Q: What does ML-r²SCAN give for AgLa3O5 (P63/mcm, #193) (remark: without LO-TO splitting)?
A: The highest phonon wavenumber at q = 0 (without LO–TO splitting) is 577 cm⁻¹.

Task: estimate the ML-r²SCAN result for Cd2BiSbSe2O2F2 (Cm) (remark: without LO-TO splitting).
Answer: highest phonon wavenumber at q = 0 (without LO–TO splitting) 552 cm⁻¹

Q: What does ML-r²SCAN give for In2La2SrS7 (Pbam, #55) (remark: without LO-TO splitting)?
A: The highest phonon wavenumber at q = 0 (without LO–TO splitting) is 345 cm⁻¹.

Task: estimate the ML-r²SCAN result for ZrLi2Cl6 (P321, #150) (remark: without LO-TO splitting).
Answer: highest phonon wavenumber at q = 0 (without LO–TO splitting) 367 cm⁻¹

Q: What does ML-r²SCAN give for Sn8Zn16TiSi7P32 (P-4, #81) (remark: without LO-TO splitting)?
A: The highest phonon wavenumber at q = 0 (without LO–TO splitting) is 472 cm⁻¹.

Task: estimate the ML-r²SCAN result for Zr6BaO13 (P-31m, #162) (remark: without LO-TO splitting).
Answer: highest phonon wavenumber at q = 0 (without LO–TO splitting) 733 cm⁻¹

Q: What does ML-r²SCAN give for ScAuGe (F-43m) (remark: without LO-TO splitting)?
A: The highest phonon wavenumber at q = 0 (without LO–TO splitting) is 227 cm⁻¹.

Task: estimate the ML-r²SCAN result for Zr3Ge (P42/n) (remark: without LO-TO splitting).
Answer: highest phonon wavenumber at q = 0 (without LO–TO splitting) 244 cm⁻¹

Task: estimate the ML-r2SCAN+U result for Ag2BeMnO4 (P2/m) (remark: without LO-TO splitting).
Answer: highest phonon wavenumber at q = 0 (without LO–TO splitting) 750 cm⁻¹

Task: estimate the ML-r2SCAN+U result for HfMgLu2O6 (P21/c, #14) (remark: without LO-TO splitting).
Answer: highest phonon wavenumber at q = 0 (without LO–TO splitting) 700 cm⁻¹

Task: estimate the ML-r²SCAN result for ZnSr4O5 (C2/m, #12) (remark: without LO-TO splitting).
Answer: highest phonon wavenumber at q = 0 (without LO–TO splitting) 484 cm⁻¹

Q: What does ML-r²SCAN give for Gd2Ge2O7 (P21/c, #14) (remark: without LO-TO splitting)?
A: The highest phonon wavenumber at q = 0 (without LO–TO splitting) is 911 cm⁻¹.

Q: What does ML-r2SCAN+U give for Na2PbNi(PO2)6 (Fm-3) (remark: without LO-TO splitting)?
A: The highest phonon wavenumber at q = 0 (without LO–TO splitting) is 1122 cm⁻¹.

Task: estimate the ML-r2SCAN+U result for Mn3CeCa4O12 (R-3m, #166) (remark: without LO-TO splitting).
Answer: highest phonon wavenumber at q = 0 (without LO–TO splitting) 768 cm⁻¹

Q: What does ML-r²SCAN give for BaMg2(PO4)2 (P-3) (remark: without LO-TO splitting)?
A: The highest phonon wavenumber at q = 0 (without LO–TO splitting) is 1191 cm⁻¹.

Task: estimate the ML-HSEsol result for AgNiIn2NbSbSe6 (Cc, #9) (remark: without LO-TO splitting).
Answer: highest phonon wavenumber at q = 0 (without LO–TO splitting) 286 cm⁻¹

Task: estimate the ML-r2SCANh result for CaYMgTaO6 (Pc) (remark: without LO-TO splitting).
Answer: highest phonon wavenumber at q = 0 (without LO–TO splitting) 787 cm⁻¹

Task: estimate the ML-r²SCAN result for PtLiCoO4 (Imma, #74) (remark: without LO-TO splitting).
Answer: highest phonon wavenumber at q = 0 (without LO–TO splitting) 666 cm⁻¹

Q: What does ML-r2SCAN+rVV10 give for As2Pd3Se4S4 (P-3m1) (remark: without LO-TO splitting)?
A: The highest phonon wavenumber at q = 0 (without LO–TO splitting) is 416 cm⁻¹.

Task: estimate the ML-r2SCAN+U result for Y2LuScO6 (P21/c) (remark: without LO-TO splitting).
Answer: highest phonon wavenumber at q = 0 (without LO–TO splitting) 660 cm⁻¹

Q: What does ML-r²SCAN give for KLaO2 (P-421c) (remark: without LO-TO splitting)?
A: The highest phonon wavenumber at q = 0 (without LO–TO splitting) is 429 cm⁻¹.

Task: estimate the ML-r²SCAN result for Cu2MoSiS4 (Pmn21) (remark: without LO-TO splitting).
Answer: highest phonon wavenumber at q = 0 (without LO–TO splitting) 525 cm⁻¹

Task: estimate the ML-r2SCAN+U+rVV10 result for Fe2NiCl6 (P-1, #2) (remark: without LO-TO splitting).
Answer: highest phonon wavenumber at q = 0 (without LO–TO splitting) 306 cm⁻¹

Task: estimate the ML-r²SCAN result for RbGe2N7O6 (P-1, #2) (remark: without LO-TO splitting).
Answer: highest phonon wavenumber at q = 0 (without LO–TO splitting) 1956 cm⁻¹

Q: What does ML-r2SCAN+U give for VTaO4 (P-1) (remark: without LO-TO splitting)?
A: The highest phonon wavenumber at q = 0 (without LO–TO splitting) is 835 cm⁻¹.

Task: estimate the ML-r²SCAN result for Sn6Cd6TiZr2Ba3O27 (P-3m1, #164) (remark: without LO-TO splitting).
Answer: highest phonon wavenumber at q = 0 (without LO–TO splitting) 757 cm⁻¹

Task: estimate the ML-r2SCAN0 result for Sn2Li6B10Se5O15 (P-1, #2) (remark: without LO-TO splitting).
Answer: highest phonon wavenumber at q = 0 (without LO–TO splitting) 1629 cm⁻¹

Q: What does ML-r²SCAN give for Sb2Mo4O15 (P21/c, #14) (remark: without LO-TO splitting)?
A: The highest phonon wavenumber at q = 0 (without LO–TO splitting) is 1014 cm⁻¹.

Task: estimate the ML-r²SCAN result for Na2O2 (P-6) (remark: without LO-TO splitting).
Answer: highest phonon wavenumber at q = 0 (without LO–TO splitting) 825 cm⁻¹

Task: estimate the ML-r2SCAN+U result for Mn3CuO7 (R-3, #148) (remark: without LO-TO splitting).
Answer: highest phonon wavenumber at q = 0 (without LO–TO splitting) 676 cm⁻¹

Task: estimate the ML-r2SCAN+U result for Sc2CaO4 (Fd-3m, #227) (remark: without LO-TO splitting).
Answer: highest phonon wavenumber at q = 0 (without LO–TO splitting) 631 cm⁻¹

Task: estimate the ML-r2SCAN+rVV10 result for MgCuLiSiSe4 (P21/c, #14) (remark: without LO-TO splitting).
Answer: highest phonon wavenumber at q = 0 (without LO–TO splitting) 457 cm⁻¹